Surrogate-model predictions

Q: What does ML-predicted r2SCAN+rVV10 give for an AlInP2(001) [zincblende (100)]/BaSnO3(100) junction?
A: The work of separation is 1.39 J/m².

Task: estimate the ML-predicted r2SCAN+rVV10 result for a Cu(100)/TiTe2(0001) junction.
Answer: work of separation 1.28 J/m²

Q: What does ML-predicted r2SCAN+rVV10 give for a LaGa2(10-12)/cubic La(100) junction?
A: The work of separation is 2.45 J/m².

Task: estimate the ML-predicted r2SCAN+rVV10 result for an YGa2(11-20)/RuAl(111) junction.
Answer: work of separation 4.46 J/m²

Q: What does ML-predicted r2SCAN+rVV10 give for a Ti2GaN(0001)/Ti2O3(01-12) junction?
A: The work of separation is 2.66 J/m².

Task: estimate the ML-predicted r2SCAN+rVV10 result for P213 CoSi(100) on P42/mnm MgF2(110) (remark: this method failed a lab check: work of separation).
Answer: work of separation 0.66 J/m²

Task: estimate the ML-predicted r2SCAN+rVV10 result for the interface between Ga(010) and TaN(001) (rock salt structure) (remark: this method has passed no lab check, and failed one on pairs that react).
Answer: work of separation 1.83 J/m²

Task: estimate the ML-predicted r2SCAN+rVV10 result for P-421c Pd4S(110) on R-3c LaCuO3(01-12).
Answer: work of separation 2.62 J/m²

Task: estimate the ML-predicted r2SCAN+rVV10 result for a HfGe2(021)/Xe(111) junction (remark: this method failed a lab check: work of separation).
Answer: work of separation 0.23 J/m²

Q: What does ML-predicted r2SCAN+rVV10 give for Fm-3m Cu(111) on Pm-3n V3Ge(110)?
A: The work of separation is 3.97 J/m².

Q: What does ML-predicted r2SCAN+rVV10 give for Fm-3m Au(110) on P4/mbm Nb3B2(111)?
A: The work of separation is 3.59 J/m².

Task: estimate the ML-predicted r2SCAN+rVV10 result for a V3Sb(110)/Yb3Si5(10-11) junction.
Answer: work of separation 4.26 J/m²